Estimates, from a fitted model

Columns: ML-estimated highest phonon frequency [cm^-1]; ML-estimated enthalpy of formation ΔH_f [eV atom⁻¹]; ML-estimated linear thermal expansion coefficient [ppm/K]
Rb2KYF6 is 462 -3.56 25.8
Er₅S₇ is 335 -2.34 10.8
CsEu(SO₄)₂ is 1219 -2.26 15.7
SiNiB₂O₆ is 1329 -2.51 8.3
V2Ni2PbS8 is 467 -0.69 14.5
KPd₃F₇ is 519 -1.85 15.0
Ca₂Mn₃AlO₈ is 736 -2.71 9.5
KFeGe₄O₁₀ is 955 -1.93 8.3
PdRuO2 is 698 -0.78 5.6
TiNiSnS4 is 379 -0.91 15.1
Al(ClO₃)₃ is 1127 -0.54 36.2
Ce3RuI3 is 198 -1.22 20.6
Ba₃Mg₂Mn₃Eu₂H₃₅ is 1956 -0.29 18.7
CrSi₀.₆P₁.₄ is 511 -0.42 9.9
Fe₂SbClO₄ is 736 -1.53 9.7
Sc₃Br₈ is 281 -1.99 22.8